Machine-learning estimates, not calculations

Task: estimate the estimated HSE06 result for a vacant O site and an interstitial Li atom on neighbouring sites in wurtzite ZnO (space group P63mc) (remark: shallow levels aren't counted).
Answer: location of ε(+3/+1) above the valence band edge 1.14 eV

Task: estimate the estimated HSE06 result for phosphorus replacing a gallium atom next to yttrium substituting for gallium in wurtzite GaN (remark: shallow levels aren't counted).
Answer: E(+2/0) − E_VBM 2.89 eV

Q: What does estimated HSE06 give for Fe replacing a Ti atom next to N replacing an O atom in rutile TiO2 (space group P42/mnm) (remark: shallow levels aren't counted)?
A: The (+7/+5) level measured from the valence band maximum is 0.62 eV.

Task: estimate the ML-estimated HSE06 result for P on In's site next to interstitial Be in zinc-blende InP (remark: shallow levels aren't counted).
Answer: position of the +2/0 level above the VBM 1.17 eV